amorphous Fe₀.₆₉Ta₀.₁₉B₀.₀₆C₀.₀₆ / ML-DFT (r2SCAN) (remark: a learned potential made the glass) / ΔE_form: 0.12 eV/atom
amorphous silicon aluminum oxynitride (Al/(Si+Al) = 0.27, N/(N+O) = 0.68) / ML-r2SCAN+rVV10 (remark: a learned potential made the glass) / ΔE_form: -1.68 eV/atom
amorphous La₀.₁₄Zn₀.₀₈B₀.₀₈Se₀.₇ / ML-r2SCAN+rVV10 (remark: a learned potential made the glass) / ΔE_form: -0.67 eV/atom
amorphous Ge₀.₅₄Sr₀.₄₆O₁.₅₄ / ML-r2SCAN+rVV10 (remark: a learned potential made the glass) / ΔE_form: -2.42 eV/atom
amorphous Si73Co22Pb5 oxynitride with 19% N / ML-r2SCAN+rVV10 (remark: a learned potential made the glass) / ΔE_form: -2.34 eV/atom
non-crystalline SiO₂–GeO₂–CaO (79 mol% SiO₂, 16 mol% GeO₂, 5 mol% CaO) / ML-r2SCAN+rVV10 (remark: a learned potential made the glass) / ΔE_form: -2.78 eV/atom
amorphous Nb₀.₄₈Ta₀.₃₁Hf₀.₂₁O₂.₃₉₅ / ML-r2SCAN+rVV10 (remark: a learned potential made the glass) / ΔE_form: -3.06 eV/atom
amorphous In₀.₀₅Ge₀.₁As₀.₀₅Te₀.₈ / ML-r2SCAN+rVV10 (remark: a learned potential made the glass) / ΔE_form: 0.05 eV/atom